junction between YAlₓLu₁₋ₓO₃ (x = 0.25) and BiLuO₃, coherently strained to (001)-oriented GdScO₃ | an ML model of a dielectric-dependent hybrid+SOC (remark: this method failed a lab check) | hole barrier from the first layer into the second -0.67 eV
Cu₂GeTe₄ in I-42m | ML-r2SCAN meta-GGA | shear modulus 10.1 GPa
TiAl(101) on Y2SiO5(001) (X2 oxyorthosilicate structure) | ML-r2SCAN+rVV10 with HSE06 band edges | electron barrier 2.40 eV
BaGe₅ in P6/mmm | ML-r2SCAN meta-GGA | mean linear thermal expansion at 300 K 20.4 ppm/K
CaFeCl₅ in P2₁/c | ML-r2SCAN+U | predicted band gap 2.56 eV
monolayer α-In2Se3 (tetrahedral In down) on Ta2Se | ML-r2SCAN+rVV10 | unrelaxed work of separation 0.31 J/m²
GaAl₇Sb₈ in P3m1 | ML-r2SCAN+rVV10 | bulk modulus 57 GPa
crystalline ZrC/Al₂O₃ stack | ML-r2SCAN meta-GGA (remark: a learned potential made the glass) | unrelaxed work of separation 1.63 J/m²
Fm-3m CaO(100) on P2/c Lu2WO6(101) | ML-r2SCAN+rVV10 (remark: this method failed a lab check) | work of separation 1.21 J/m²
BaSe₃ in P-42₁m | ML-r2SCAN+rVV10 | energy of formation -1.25 eV/atom
Ba₃Sr₃Sb₂N₂ in P6₃/mmc, K_Ba | ML-r2SCAN+rVV10 with HSE06 band edges (remark: further charges may be stable) | transition level above valence band (0/-1) 0.00 eV
P-3m1 MgI2(0001) on R-3m Ba3P2O8(0001) | ML-r2SCAN+rVV10 with HSE06 band edges | valence offset (film less substrate) -1.24 eV
Lu3Ge6N11 in P4bm | ML-r2SCAN meta-GGA (remark: without LO-TO splitting) | top optical phonon 982 cm-1
a-WSiLaOx (W:Si:La = 52:26:22) | ML-r2SCAN+rVV10 (remark: a learned potential made the glass) | density 5.16 g/cm³
junction between SrHfO₃ and YScO₃, coherently strained to (001)-oriented PrScO₃ | an ML model of a dielectric-dependent hybrid+SOC (remark: this method failed a lab check) | hole barrier from the first layer into the second -0.65 eV
a-As–Te–Se–S (29 at.% As, 13 at.% Te, 29 at.% Se and 29 at.% S) | ML-r2SCAN+D3 (remark: a learned potential made the glass) | formation energy 0.00 eV/atom
Sc6VO12 in R-3 | ML-r2SCAN meta-GGA | bulk modulus 184 GPa
ZnBe₁₃S₁₅ in Cm | ML-HSE06 hybrid DFT | predicted band gap 2.06 eV
CdSe0.125Te0.875/Zn0.75Cd0.25S0.1875Se0.125Te0.6875 on InSb(110) | ML-HSE06+SOC (remark: this method failed a lab check) | electron barrier from the first layer into the second -0.23 eV
Ba₉H₁₃BrO₄ in P2₁ | ML-r2SCAN+rVV10 | mean electron mass 2.17 m_e
TeO₃ in R-3c, Hf_Te | ML-r2SCAN with HSE06 band edges (remark: further charges may be stable) | transition level above valence band (0/-1) 1.19 eV
GaCuO in I4/mmm | ML-r2SCAN meta-GGA | mean electron mass 0.40 m_e
Tl₂CdGeS₄ in I-42m | ML-r2SCAN meta-GGA | electronic permittivity 7.07
cubic BaZrO₃(100)/hexagonal Ca₅P₃O₁₂F(0001) junction | ML-r2SCAN+rVV10 with HSE06 band edges | valence offset (film less substrate) 1.14 eV
ScHf3C3N in I4mm | ML-r2SCAN meta-GGA | bulk modulus 234 GPa
Sc₈ZrN₉ in I4/mmm | ML-r2SCAN meta-GGA | plasma frequency 3.67 eV
monoclinic As₂Te₃(100)/rhombohedral RbLaS₂(0001) junction | ML-r2SCAN+rVV10 with HSE06 band edges | valence offset (film less substrate) -0.24 eV
Cu2Mo3O8 in P63mc, interstitial H | ML-DD-RSH-CAM (remark: further charges may be stable) | transition level above valence band (0/-1) 2.29 eV
BaNd₄Os₅Ge₁₅ in C2/m | ML-r2SCAN meta-GGA | bulk modulus 109 GPa
NaBiMgCl6 in P-31c | ML-r2SCAN+rVV10 | energy of formation -1.76 eV/atom
amorphous Si64Y18Al18 oxide | ML-r2SCAN with HSE06's shift (remark: a learned potential made the glass; this method failed a lab check) | predicted Tauc gap 6.59 eV
La₂Si₂O₇/SiGe interface | ML-r2SCAN with hybrid band edges (remark: a learned potential made the glass; this method failed a lab check) | electron barrier 2.89 eV